Approximate values from a learned model for real and hypothetical materials:

ML-r2SCAN run on Rb4La3BiS8 (R-3m, #166) finished: high-frequency dielectric constant ε∞ = 4.88
ML-r2SCAN run on Dy2O3 (P63/mmc) finished: r2SCAN electronic dielectric constant = 4.00
ML-r2SCAN run on Sr2BiInSe5 (Cmc2_1, #36) finished: high-frequency dielectric constant ε∞ = 7.69
ML-HSE06 run on CaCrTi(PO4)3 (R3c, #161) finished: high-frequency dielectric constant ε∞ = 3.14
ML-r2SCAN run on GdPaZr4O12 (C2/m, #12) finished: high-frequency dielectric constant ε∞ = 4.81
ML-r²SCANh run on LaAgO2 (R-3m, #166) finished: high-frequency dielectric constant ε∞ = 4.09
ML-r2SCAN run on LuSc2Bi3As6O24 (I-4m2, #119) finished: high-frequency dielectric constant ε∞ = 4.15
ML-r2SCAN run on Sr5Al2Ge3O14 (C2/c) finished: high-frequency dielectric constant ε∞ = 3.25